# Output of a DFT surrogate for materials that may not exist (not simulated directly)

With ML-G0W0 with spin-orbit coupling, we obtain for Mg3HgBr4Cl4 (Aem2, orthorhombic) a predicted band gap of 4.50 eV. Calculations on Sr8TiGe16Pd7Pt16 (P-1) with ML-hybrid DFT (HSE06) yield a predicted band gap of 0.00 eV. Calculations on C11H7Cl2NS (P2_1, monoclinic) with ML-hybrid DFT (HSE06) yield a predicted band gap of 3.80 eV. With ML-hybrid DFT (HSE06), we obtain for Pd2Te3 (R-3m, rhombohedral) a predicted band gap of 0.00 eV. Calculations on K3Ca2InCl3F7 (P2_1/c, monoclinic) with ML-HSEsol yield a predicted band gap of 6.12 eV. With ML-hybrid DFT (HSE06), we obtain for MgCoCr4O8 (Cm, monoclinic) a predicted band gap of 4.02 eV. With ML-hybrid DFT (HSE06), we obtain for titanium nitride bromide (Pmmn, orthorhombic) a predicted band gap of 1.27 eV. Calculations on CaGa2I7Cl2 (P4_2/m, tetragonal) with ML-hybrid DFT (HSE06) yield a predicted band gap of 1.96 eV. With ML-DD-r²SCANH with spin-orbit coupling, we obtain for Mg2ZnTe2Se (Imm2, orthorhombic) a predicted band gap of 3.26 eV. Calculations on BiRuTe (P21/c) with ML-hybrid DFT (HSE06) yield a predicted band gap of 0.92 eV. With ML-HSEsol, we obtain for FeSbS (Pbca, orthorhombic) a predicted band gap of 1.42 eV. Calculations on FrCs2Na3Se6 (Pm, monoclinic) with ML-hybrid DFT (HSE06) yield a predicted band gap of 1.76 eV. Calculations on C16H12BF4FeNO2 (P-1) with ML-hybrid DFT (HSE06) yield a predicted band gap of 3.46 eV. Calculations on Hf2ZrMn3Rh3O15 (P-1, triclinic) with ML-hybrid DFT (HSE06) yield a predicted band gap of 1.95 eV. Calculations on KRb2PPbAu2 (P2_1/c, monoclinic) with ML-G0W0@HSE06 with spin-orbit coupling yield a predicted band gap of 1.29 eV. Calculations on PH4F (F-43m, cubic) with ML-hybrid DFT (HSE06) yield a predicted band gap of 6.67 eV. Calculations on CaAl4S7 (Pmn2_1, orthorhombic) with ML-hybrid DFT (HSE06) yield a predicted band gap of 4.47 eV. With ML-hybrid DFT (HSE06), we obtain for YSi2AuBrF10 (Ama2, orthorhombic) a predicted band gap of 1.72 eV. With ML-hybrid DFT (HSE06), we obtain for FPd6Al (P-3m1, trigonal) a predicted band gap of 0.00 eV. With ML-hybrid DFT (HSE06), we obtain for LiScSe2S6 (C2/m, monoclinic) a predicted band gap of 1.82 eV. Calculations on Cs2Tl2Pb2Se3S3 (P2_1/c, monoclinic) with ML-hybrid DFT (HSE06) yield a predicted band gap of 1.27 eV. Calculations on Mn12Ge11O33(ZrO3) (P1, triclinic) with ML-hybrid DFT (HSE06) yield a predicted band gap of 2.73 eV. Calculations on CaZrN2 (Pna21) with ML-hybrid DFT (HSE06) yield a predicted band gap of 3.50 eV. Calculations on Pt2SiS2 (Pbcn) with ML-G0W0 with spin-orbit coupling yield a predicted band gap of 0.91 eV.